# ML estimates for real and hypothetical materials

| Formula | Symmetry | Case | Method | Migration barrier [eV] |
|---|---|---|---|---|
| K2C3O3N3H | Cmcm | O migration by the vacancy mechanism, charge: -2, path: the easiest | ML-r²SCAN on a learned potential's paths | 0.82 |
| tetragonal KTi₅O₄Te₂ | P4/mmm | migration of the O vacancy, path: the easiest | ML-r²SCAN on a learned potential's paths | 1.47 |
| CsLaMgTe3 | Cmcm | La migration by the vacancy mechanism, charge: 2, path: the easiest | ML-r²SCAN+rVV10 on a learned potential's paths | 1.44 |
| orthorhombic ordered HfGe₀.₂₅Si₁.₇₅ | I2₁2₁2₁ | migration of the Si vacancy, path: the easiest | ML-r²SCAN on a learned potential's paths | 0.48 |
| Mg2GeO4 | Pnma | Mg migration by the vacancy mechanism, charge: 2, path: the easiest | ML-r²SCAN on a learned potential's paths | 0.79 |
| Sr2Ge7O16 | R-3 | Sr migration by the vacancy mechanism, charge: 2, path: the easiest | ML-r²SCAN on a learned potential's paths | 1.81 |
| rhombohedral ScCu₉In₂ | R3̄m | interstitial In (Inᵢ) diffusion, path: the easiest | ML-r²SCAN on a learned potential's paths | 0.34 |
| orthorhombic LiSbS₃ | Pnma | interstitial Li (Liᵢ) diffusion, ion charge: 3, path: the easiest | ML-r²SCAN+rVV10 on a learned potential's paths | 0.34 |
| hexagonal YbGa₂Al₃ | P6/mmm | migration of the Al vacancy, path: the easiest | ML-r²SCAN on a learned potential's paths | 0.53 |
| LuHf3Si8 | Fmmm | Si migration by the interstitial mechanism, path: the easiest | ML-r²SCAN on a learned potential's paths | 0.45 |
| SrC4O9 | P-6c2 | Sr migration by the interstitial mechanism, charge: 2, path: the easiest | ML-HSE06 on a learned potential's paths | 1.75 |
| tetragonal Be₂CoSnS₄ | I4̄2m | interstitial Be (Beᵢ) diffusion, ion charge: 1, path: the easiest | ML-HSE06 on a learned potential's paths | 0.78 |
| tetragonal ordered ZnTe₀.₅Se₀.₅ | P4̄m2 | migration of the Zn vacancy, ion charge: 2, path: the easiest | ML-r²SCAN+rVV10 on a learned potential's paths | 1.06 |
| orthorhombic YGaO₃ | Pnma | interstitial O (Oᵢ) diffusion, ion charge: -2, path: the easiest | ML-HSE06 on a learned potential's paths | 0.56 |
| orthorhombic Fe₆Sn₂MoC₂Se₂ | Cmcm | interstitial Se (Seᵢ) diffusion, path: the easiest | ML-r²SCAN on a learned potential's paths | 0.77 |
| rhombohedral Bi₂S₃ | R3̄m | interstitial S (Sᵢ) diffusion, path: the easiest | ML-r²SCAN+rVV10 on a learned potential's paths | 0.74 |
| cubic B₇As₄P₃ | F4̄3m | migration of the B vacancy, ion charge: 3, path: the easiest | ML-r²SCAN on a learned potential's paths | 3.49 |
| monoclinic ordered Cs₂Te₁.₅S₁.₅ | P2₁/m | interstitial S (Sᵢ) diffusion, path: the easiest | ML-HSE06 on a learned potential's paths | 0.60 |
| triclinic MgZnGe₂As₃P | P1 | interstitial As (Asᵢ) diffusion, ion charge: 3, path: the easiest | ML-r²SCAN on a learned potential's paths | 0.53 |
| RaZr6O13 | C2/m | O migration by the vacancy mechanism, charge: -2, path: the easiest | ML-HSE06 on a learned potential's paths | 0.81 |
| Cs2LiSrBr5 | Cmc21 | Br migration by the vacancy mechanism, charge: -1, path: the easiest | ML-HSE06 on a learned potential's paths | 0.30 |
| trigonal ordered In₀.₅Al₁.₅S₃ | P3₁ | migration of the In vacancy, ion charge: 1, path: the easiest | ML-r²SCAN+rVV10 on a learned potential's paths | 1.11 |
| hexagonal Nb | P6/mmm | migration of the Nb vacancy, path: the easiest | ML-r²SCAN on a learned potential's paths | 0.40 |
| Co5Ga3 | C2/c | Co migration by the vacancy mechanism, path: the easiest | ML-r²SCAN on a learned potential's paths | 1.33 |
| triclinic LiAsO₃ | P1̄ | migration of the O vacancy, ion charge: -2, path: the easiest | ML-r²SCAN on a learned potential's paths | 0.70 |
| In | Fm-3m | In migration by the vacancy mechanism, path: the easiest | ML-r²SCAN on a learned potential's paths | 0.19 |
| monoclinic CsKRbBr₃ | C2/m | migration of the K vacancy, ion charge: 1, path: the easiest | ML-r²SCAN+rVV10 on a learned potential's paths | 0.58 |
| CaO | Fm-3m | Ca migration by the interstitial mechanism, charge: 2, path: the easiest | ML-HSE06 on a learned potential's paths | 0.76 |
| monoclinic CeHo₃S₆ | P2₁/m | migration of the Ce vacancy, ion charge: 1, path: the easiest | ML-r²SCAN on a learned potential's paths | 2.02 |
| cubic BaZrO₃ | Pm3̄m | interstitial Ba (Baᵢ) diffusion, ion charge: 2, path: the easiest | ML-r²SCAN on a learned potential's paths | 0.79 |
| Bi2OSe2 | P4/nmm | O migration by the vacancy mechanism, charge: -2, path: the easiest | ML-HSE06 on a learned potential's paths | 0.41 |
| rhombohedral ScHf₄Zr₃N₈ | R3̄m | migration of the N vacancy, path: the easiest | ML-r²SCAN on a learned potential's paths | 3.02 |